Estimated by a model fitted to DFT

rock-salt ThGe(100)/tetragonal GeO2(100) was studied in surrogate r²SCAN+rVV10 (remark: this method failed a lab check: work of separation), where its work of interfacial separation equals 1.97 J/m^2.
P-6m2 ZrTe(10-10) on Fd-3m LuRh2(110) was studied in surrogate r²SCAN+rVV10, where its work of interfacial separation equals 1.98 J/m^2.
Within surrogate r²SCAN+rVV10, B2 TbZn(100)/vacancy-ordered double perovskite Cs2ZrCl6(100) (remark: this method failed a lab check: work of separation) is found to have a work of interfacial separation of 0.69 J/m^2.
hexagonal NbB2(10-11)/monoclinic BiSe2(100) was studied in surrogate r²SCAN+rVV10 (remark: this method failed a lab check: work of separation), where its work of interfacial separation equals 1.35 J/m^2.
bcc Cs(110)/cubic GaN(110) was studied in surrogate r²SCAN+rVV10 (remark: this method failed a lab check: work of separation), where its work of interfacial separation equals 0.86 J/m^2.
Within surrogate r²SCAN+rVV10, orthorhombic LaRh(010)/fcc Cu(100) is found to have a work of interfacial separation of 2.31 J/m^2.
Within surrogate r²SCAN+rVV10, Ti(0001) deposited on W-ended WC(0001) (tungsten carbide type) (remark: this method has passed no lab check, and failed one on pairs that react) is found to have a work of separation (WoS) of 5.27 J/m^2.
Re(0001) deposited on Hf-ended SrHfO3(101) (orthorhombic perovskite type) was studied in surrogate r²SCAN+rVV10 (remark: this method failed a lab check: a work of adhesion's change between two substrates), where its work of separation (WoS) equals 1.52 J/m^2.
Pnnm OsSb2(010) on I-42d CuInS2(101) was studied in surrogate r²SCAN+rVV10, where its work of interfacial separation equals 0.91 J/m^2.
Within surrogate r²SCAN+rVV10, Ce(001) deposited on Ti-ended Ti2AlC(0001) (211 MAX type) (remark: this method has passed no lab check, and failed one on pairs that react) is found to have a work of separation (WoS) of 2.94 J/m^2.
orthorhombic NiSi(001)/hexagonal Co(10-11) was studied in surrogate r²SCAN+rVV10, where its work of interfacial separation equals 3.84 J/m^2.
Within surrogate r²SCAN+rVV10, rhombohedral B(11-20)/monoclinic HfS3(001) is found to have a work of interfacial separation of 1.73 J/m^2.
Within surrogate r²SCAN+rVV10, Cd(0001) deposited on CaF2(110) (fluorite type) (remark: this method failed a lab check: a work of adhesion's change between two substrates) is found to have a work of separation (WoS) of 0.39 J/m^2.
t-ZrO2(100)/monoclinic TaON(100) was studied in surrogate r²SCAN+rVV10, where its work of interfacial separation equals 1.67 J/m^2.
Fm-3m LiCl(100) on Pnma SrSnO3(010) was studied in surrogate r²SCAN+rVV10, where its work of interfacial separation equals 0.75 J/m^2.
Within surrogate r²SCAN+rVV10, Pc Ag2ZnSiS4(010) on Cmce FeSi2(110) is found to have a work of interfacial separation of 1.33 J/m^2.
Within surrogate r²SCAN+rVV10, body-centered cubic V(100)/hexagonal TaSi2(10-11) is found to have a work of interfacial separation of 4.7 J/m^2.
Within surrogate r²SCAN+rVV10, Pm-3m CoAl(110) on R-3m CsICl2(01-12) (remark: this method failed a lab check: work of separation) is found to have a work of interfacial separation of 1.56 J/m^2.
Within surrogate r²SCAN+rVV10, orthorhombic GeS(100)/rhombohedral RbTbSe2(10-14) is found to have a work of interfacial separation of 0.45 J/m^2.
Within surrogate r²SCAN+rVV10, Fm-3m Cs2TeBr6(100) on Pm-3m PbTiO3(100) is found to have a work of interfacial separation of 0.21 J/m^2.
rock-salt NiO(100)/tetragonal LaCuOS(001) was studied in surrogate r²SCAN+rVV10, where its work of interfacial separation equals 1.36 J/m^2.
Within surrogate r²SCAN+rVV10, face-centered cubic Th(111)/cubic Pd13Te3(111) is found to have a work of interfacial separation of 4.15 J/m^2.
I-42d ZnGeP2(110) on Cmc21 HfGeTe4(010) was studied in surrogate r²SCAN+rVV10, where its work of interfacial separation equals 0.36 J/m^2.
Within surrogate r²SCAN+rVV10, P6/mmm LaCu2(0001) on R-3m NaHF2(01-12) (remark: this method failed a lab check: work of separation) is found to have a work of interfacial separation of 0.34 J/m^2.
body-centered cubic Ag3PO4(110)/SiC(100) (F-43m) was studied in surrogate r²SCAN+rVV10, where its work of interfacial separation equals 3.57 J/m^2.
Within surrogate r²SCAN+rVV10, tetragonal Y2Ge2O7(001)/orthorhombic ScAlN2(010) [wurtzite (10-10)] is found to have a work of interfacial separation of 1.99 J/m^2.
hexagonal Ta4AlC3(0001)/cubic KMgF3(100) was studied in surrogate r²SCAN+rVV10 (remark: this method failed a lab check: work of separation), where its work of interfacial separation equals 0.78 J/m^2.
B2 TbZn(110)/orthorhombic Ba2ZnAs2(010) was studied in surrogate r²SCAN+rVV10 (remark: this method failed a lab check: work of separation), where its work of interfacial separation equals 1.06 J/m^2.
Within surrogate r²SCAN+rVV10, I4/mmm Ba2SnO4(001) on R-3m TlErS2(0001) is found to have a work of interfacial separation of 0.23 J/m^2.
Within surrogate r²SCAN+rVV10, Fm-3m Ar(111) on Pmn21 Cu2MgSiS4(010) is found to have a work of interfacial separation of 0.16 J/m^2.
Within surrogate r²SCAN+rVV10, orthorhombic AlO2H(100)/orthorhombic GeSe(100) is found to have a work of interfacial separation of 0.3 J/m^2.
Within surrogate r²SCAN+rVV10, rhombohedral TlErS2(0001)/tetragonal CuInSe2(101) is found to have a work of interfacial separation of 0.23 J/m^2.